Estimates for ideal, clean interfaces

Crystal; Functional; Remark; Work of separation [J/m²]
Fm-3m YSb(100) on F-43m CuI(110); ML-r2SCAN+rVV10; this method failed a lab check: work of separation; 0.42
R-3m PdCoO2(0001) on Fd-3m ScNi2(111); ML-r2SCAN+rVV10; -; 5.46
Ba₂NF(0001)/BaCu₂Se₂(100) interface; ML-r2SCAN+rVV10; -; 0.85
As₂Te₃(100)/Ba₂SnO₄(001) interface; ML-r2SCAN+rVV10; -; 0.25
Pmmn Cu3Al(100) on I4/mcm Fe2B(211); ML-r2SCAN+rVV10; -; 3.38
Pm-3m FeRh(110) on P-6m2 MoC(10-10); ML-r2SCAN+rVV10; -; 4.49
Immm Nb3B4(101) on Pnnm CuSe2(010); ML-r2SCAN+rVV10; -; 3.1
Ta(111)/ThNi₂(0001) interface; ML-r2SCAN+rVV10; -; 4.54
V₂GaC(0001)/SrSn(001) interface; ML-r2SCAN+rVV10; -; 2.1
Pm-3m Sc3InN(100) on I4/mmm ZrH2(112); ML-r2SCAN+rVV10; -; 2.08
Fm-3m Ag(110) on P63mc CdS(10-10); ML-r2SCAN+rVV10; this method failed a lab check: work of separation; 1.01
Al₃Sc(111) bonded to ε-TaN-structured TaN(11−20); ML-r2SCAN+rVV10; this method has passed no lab check, and failed one on pairs that react; 2.18